Machine-learning estimates, not calculations

Formula  Space group  Case  Method  Remark  Result
wurtzite ZnO  P63mc  Sn on Zn's site next to Y on Zn's site  ML-predicted hybrid DFT (HSE06)  shallow levels aren't counted  (+2/+1) level relative to the valence band maximum 2.08 eV
monoclinic HfO₂  -  Sn–Li complex (SnHf–LiHf)  ML-estimated hybrid DFT (HSE06)  shallow levels aren't counted  (+1/0) level relative to the valence band maximum 0.66 eV
theta-Al₂O₃  C2/m, #12  N–In complex (NO–InAl)  estimated hybrid DFT (HSE06)  shallow levels aren't counted  (+1/0) level relative to the valence band maximum 1.31 eV
tetragonal GeO₂  -  N–Ti complex (Nᵢ–Ti(Ge))  ML-hybrid DFT (HSE06)  shallow levels aren't counted  (+3/+2) level relative to the valence band maximum 0.38 eV
diamond cubic Si  Fd-3m  Se on Si's site next to interstitial Na  surrogate hybrid DFT (HSE06)  shallow levels aren't counted  (+1/0) level relative to the valence band maximum 1.06 eV
c-In₂O₃  -  H–Se complex (Hᵢ–Se(O))  ML-estimated hybrid DFT (HSE06)  shallow levels aren't counted  (+5/+3) level relative to the valence band maximum 0.41 eV
rutile TiO2  P42/mnm  C on O's site next to interstitial Cl  estimated hybrid DFT (HSE06)  shallow levels aren't counted  (−1/−2) level relative to the valence band maximum 2.8 eV
HfZrO4  Pc  Ta on Zr's site next to W on Hf's site, an ordered alloy  ML-predicted hybrid DFT (HSE06)  shallow levels aren't counted  (−4/−5) level relative to the valence band maximum 5.46 eV
wurtzite AlN  P63mc  Li on Al's site next to P on N's site  ML-estimated hybrid DFT (HSE06)  shallow levels aren't counted  (0/−1) level relative to the valence band maximum 2.2 eV
4H-CSi  P6₃mc, #186  F–Bi complex (FC–BiSi)  estimated hybrid DFT (HSE06)  shallow levels aren't counted  (+2/0) level relative to the valence band maximum 1.84 eV
β-Ga₂O₃  -  Sc–Fe complex (ScGa–FeGa)  ML-hybrid DFT (HSE06)  shallow levels aren't counted  (0/−1) level relative to the valence band maximum 3.74 eV
2H-MoS₂  P6₃/mmc, #194  vacancy–In complex (VMo–InMo)  ML-estimated hybrid DFT (HSE06)  shallow levels aren't counted  (−1/−2) level relative to the valence band maximum 0.45 eV
rutile O₂Sn  P4₂/mnm, #136  H–Sr complex (Hᵢ–Sr(Sn))  estimated hybrid DFT (HSE06)  shallow levels aren't counted  (0/−1) level relative to the valence band maximum 0.89 eV
2H-Se₂W  -  F–Hf complex (Fᵢ–Hf(W))  ML-predicted hybrid DFT (HSE06)  shallow levels aren't counted  (−2/−3) level relative to the valence band maximum 1.03 eV
hexagonal La₂O₃  -  O–Ag complex (Oᵢ–Ag(La))  ML-estimated hybrid DFT (HSE06)  shallow levels aren't counted  (−2/−4) level relative to the valence band maximum 2.47 eV
alpha-Ge  -  Ga–Cr complex (GaGe–CrGe)  ML-estimated hybrid DFT (HSE06)  shallow levels aren't counted  (0/−1) level relative to the valence band maximum 0.08 eV
h-BN  -  vacancy–Zr complex (VB–ZrB)  ML-predicted hybrid DFT (HSE06)  shallow levels aren't counted  (−1/−2) level relative to the valence band maximum 4.13 eV
N₂OSi₂  Cmc2₁, #36  Li–Ge complex (LiSi–GeSi)  ML-predicted hybrid DFT (HSE06)  shallow levels aren't counted  (+1/0) level relative to the valence band maximum 0.61 eV
β-Si3N4  P63/m  Al on Si's site next to Zr on Si's site  estimated hybrid DFT (HSE06)  shallow levels aren't counted  (−1/−2) level relative to the valence band maximum 5.03 eV
zinc-blende GaSb  -  vacancy–Mg complex (VGa–MgGa)  estimated hybrid DFT (HSE06)  shallow levels aren't counted  (0/−1) level relative to the valence band maximum 0.1 eV
zinc-blende CdTe  F-43m  Al on Cd's site next to W on Cd's site  ML-predicted hybrid DFT (HSE06)  shallow levels aren't counted  (+3/+2) level relative to the valence band maximum 0.4 eV
zinc-blende GaP  F-43m  Cu on Ga's site next to interstitial Mn  ML-predicted hybrid DFT (HSE06)  shallow levels aren't counted  (−1/−2) level relative to the valence band maximum 2.16 eV
rhombohedral AlLaO₃  R3̄c, #167  vacancy–Ta complex (VO–TaLa)  estimated hybrid DFT (HSE06)  shallow levels aren't counted  (+3/+2) level relative to the valence band maximum 3.52 eV
C  Fd3̄m, #227  Cu–Cr complex (Cuᵢ–Crᵢ)  ML-estimated hybrid DFT (HSE06)  shallow levels aren't counted  (+3/+2) level relative to the valence band maximum 0.24 eV
GaInO₄Zn  P2/m, #10  Sr–Re complex (SrGa–ReIn), atomically ordered alloy  ML-predicted hybrid DFT (HSE06)  shallow levels aren't counted  (+2/+1) level relative to the valence band maximum 2.06 eV
zinc-blende GeSi  -  vacancy–Pd complex (VGe–PdSi), atomically ordered alloy  estimated hybrid DFT (HSE06)  shallow levels aren't counted  (−1/−2) level relative to the valence band maximum 0.77 eV
hexagonal GaN  -  Mn–Mn complex (MnGa–MnGa)  ML-estimated hybrid DFT (HSE06)  shallow levels aren't counted  (+1/0) level relative to the valence band maximum 0.85 eV
zinc-blende TeZn  -  O–H complex (Oᵢ–Hᵢ)  ML-estimated hybrid DFT (HSE06)  shallow levels aren't counted  (+1/−1) level relative to the valence band maximum 1.22 eV
zircon (O₄SiZr)  -  vacancy–Sb complex (VO–SbSi)  ML-estimated hybrid DFT (HSE06)  shallow levels aren't counted  (+3/+1) level relative to the valence band maximum 2.11 eV
rock-salt MgO  -  Cr–Zr complex (Crᵢ–Zr(Mg))  ML-hybrid DFT (HSE06)  shallow levels aren't counted  (+5/+4) level relative to the valence band maximum 1.14 eV
cubic O₃Y₂  Ia3̄, #206  Zr–C complex (ZrY–CO)  ML-hybrid DFT (HSE06)  shallow levels aren't counted  (0/−1) level relative to the valence band maximum 3.42 eV
quartz (O₂Si)  P3₂21, #154  vacancy–Re complex (VSi–ReSi)  ML-estimated hybrid DFT (HSE06)  shallow levels aren't counted  (+3/+2) level relative to the valence band maximum 0.2 eV